| Formula | Space group | System | Functional | Remark | Result |
|---|---|---|---|---|---|
| junction between In0.75Ga0.25As0.9375Sb0.0625 and AlSb on GaSb(001) | - | - | ML-HSE06+SOC | this method failed a lab check | conduction-band edge of AlSb above that of In0.75Ga0.25As0.9375Sb0.0625 1.39 eV |
| amorphous B83Ti17 oxide | - | - | ML-r²SCAN+rVV10 | a learned potential made the glass | gravimetric density 2.23 g/cm^3 |
| In3Co2Ca | Cmcm | - | ML-r2SCAN | - | bare plasma frequency ωpl 2.08 eV |
| P42/nmc HfO2(100) on P63mc AlN(10-10) | - | - | ML-r²SCAN+rVV10 with HSE06 band edges | - | valence-band edge of HfO2 above that of AlN -1.52 eV |
| In2Cs4S5 | Pmm2 | - | ML-r²SCAN+rVV10 | - | predicted band gap 2.38 eV |
| Ag3K14I2Cl22 | Cc | neutral Cl monovacancy, Cl-rich regime | ML-r²SCAN+rVV10 | - | formation energy E_f 0.71 eV |
| Ta3Ge | Pm-3n | (100) surface | ML-RPBE | - | OH adsorption energy (RPBE) -1.69 eV |
| Sn2Mg2K3Rb | Pm | - | ML-r2SCAN | - | formation energy -0.23 eV/atom |
| TiAl (101) deposited on Li2O (111) (antifluorite type) | - | - | ML-r²SCAN+rVV10 | this method failed a lab check | work of interfacial separation per unit area 0.53 J m⁻² |
| Al2AuPdBa(001) slab | P4/nmm | - | ML-r2SCAN | - | surface energy σ 0.78 J m⁻² |
| lithium gallium disulfide | Pca21 | Ga_Li–Li_Ga double antisite, charge: 0 | ML-r²SCAN+rVV10 | - | close anti-site pair energy 1.65 eV |
| non-crystalline silicon calcium oxynitride (Si0.88Ca0.12O0.94N0.627) | - | - | ML-r²SCAN with HSE06's shift | a learned potential made the glass; this method failed a lab check | predicted Tauc-plot optical bandgap 5.31 eV |